Estimated by a model fitted to DFT

At the ML-estimated HSE level, a B–As defect pair (B_Ge–As_Ge) in zinc-blende Si₀.₅Ge₀.₅ (atomically ordered alloy) shows a binding energy (positive if they attract) (between neutral defects) of 1.34 eV.
According to ML-estimated r²SCAN, interstitial In (Inᵢ) diffusion in zircon-type ZrSiO₄ (1+ charge state) has a migration barrier of 0.18 eV.